1. Ag(001) in contact with TiN(110): ML-r2SCAN+rVV10 (remark: this method failed a lab check) work of interfacial separation per unit area 1.98 J/m^2